Output of a DFT surrogate for possibly hypothetical materials (not simulated directly)

We ran ML-r2SCAN+rVV10 on a learned potential's paths on vacancy-mediated S self-diffusion in InMo₃S₃ (indium molybdenum sulfide) in No. 176 (path: the easiest) and found that its E_mig is 1.3 eV.
We ran ML-r2SCAN on a learned potential's paths on interstitial Pd diffusion in Ba-Pd-Al compound Ba₂Pd₂Al in No. 58 (path: the easiest) and found that its E_mig is 0.6 eV.
We ran ML-r2SCAN+rVV10 on a learned potential's paths on C migration by the vacancy mechanism in CrSi35C36 in P3m1 (path: the easiest) and found that its E_mig is 3.7 eV.
We ran ML-r2SCAN on a learned potential's paths on interstitial O diffusion in Cd₃GeO in No. 221 (ion charge: -2, path: the easiest) and found that its E_mig is 0.6 eV.
When vacancy-mediated Sr self-diffusion in Sr₂La₂MgMnO₈ in No. 12 (ion charge: 3, path: the easiest) is calculated with ML-HSE06 on a learned potential's paths, the E_mig is 2.4 eV.
When vacancy-mediated vanadium self-diffusion in Ca₆V₆Zn₂GaMo₂ in No. 46 (path: the easiest) is calculated with ML-r2SCAN on a learned potential's paths, the E_mig is 1.0 eV.
We ran ML-HSE06 on a learned potential's paths on O migration by the vacancy mechanism in Cu5Se2S3O20 in P2/c (charge: -2, path: the easiest) and found that its E_mig is 0.8 eV.
When vacancy-mediated Si self-diffusion in AgInSi₂O₆ in No. 15 (ion charge: 1, path: the easiest) is calculated with ML-HSE06 on a learned potential's paths, the E_mig is 2.1 eV.
When C migration by the vacancy mechanism in Cr2Mn21C6 in Fm-3m (path: the easiest) is calculated with ML-r2SCAN on a learned potential's paths, the E_mig is 2.1 eV.
We ran ML-HSE06 on a learned potential's paths on vacancy-mediated Zn self-diffusion in Zn₃Ga₃Ge₂SbO₁₄ in No. 150 (ion charge: 2, path: the easiest) and found that its E_mig is 1.2 eV.
We ran ML-r2SCAN on a learned potential's paths on vacancy-mediated Na self-diffusion in Na₂PdO₃ (sodium palladium oxide) in No. 12 (ion charge: 2, path: the easiest) and found that its E_mig is 0.7 eV.
When interstitial O diffusion in Sc₁₁VW₁₂O₄₈ (scandium vanadium tungsten oxide) in No. 10 (ion charge: 2, path: the easiest) is calculated with ML-HSE06 on a learned potential's paths, the E_mig is 0.8 eV.
When interstitial Pt diffusion in CaPtTe (calcium platinum telluride) in No. 216 (path: the easiest) is calculated with ML-r2SCAN on a learned potential's paths, the E_mig is 0.6 eV.
We ran ML-HSE06 on a learned potential's paths on vacancy-mediated O self-diffusion in AlScO₃ (aluminum scandium oxide) in No. 73 (ion charge: -2, path: the easiest) and found that its E_mig is 0.9 eV.
When vacancy-mediated O self-diffusion in hexagonal perovskite Ba₅Ta₄O₁₅ (ion charge: -2, path: the easiest) is calculated with ML-HSE06 on a learned potential's paths, the E_mig is 1.2 eV.
When vacancy-mediated O self-diffusion in Y₆WO₁₂ (yttrium tungsten oxide) in No. 148 (ion charge: -2, path: the easiest) is calculated with ML-HSE06 on a learned potential's paths, the E_mig is 1.0 eV.
When vacancy-mediated Rb self-diffusion in RbCoPaO₄ (rubidium cobalt protactinium oxide) in No. 74 (ion charge: 1, path: the easiest) is calculated with ML-r2SCAN+U on a learned potential's paths, the E_mig is 0.7 eV.
When vacancy-mediated Pt self-diffusion in Sc-Mo-Pt compound Sc₇MoPt₈ in No. 225 (path: the easiest) is calculated with ML-r2SCAN on a learned potential's paths, the E_mig is 1.3 eV.
We ran ML-r2SCAN on a learned potential's paths on N migration by the vacancy mechanism in Sc5HfN5 in C2/m (path: the easiest) and found that its E_mig is 3.9 eV.
We ran ML-r2SCAN+rVV10 on a learned potential's paths on vacancy-mediated Lu self-diffusion in LuS₂ (lutetium sulfide) in No. 71 (ion charge: 2, path: the easiest) and found that its E_mig is 1.4 eV.
When vacancy-mediated Y self-diffusion in Y₃Si₂O₈Cl in No. 15 (ion charge: 3, path: the easiest) is calculated with ML-HSE06 on a learned potential's paths, the E_mig is 2.6 eV.
When N migration by the vacancy mechanism in ZrO(NO3)2 in P-31c (charge: 3, path: the easiest) is calculated with ML-r2SCAN on a learned potential's paths, the E_mig is 1.5 eV.
We ran ML-r2SCAN on a learned potential's paths on Au migration by the vacancy mechanism in Au in Fm-3m (path: the easiest) and found that its E_mig is 0.5 eV.
We ran ML-r2SCAN on a learned potential's paths on interstitial Be diffusion in Zr₂Be₂Zn₃O₉ (zirconium beryllium zinc oxide) in No. 14 (ion charge: 3, path: the easiest) and found that its E_mig is 1.0 eV.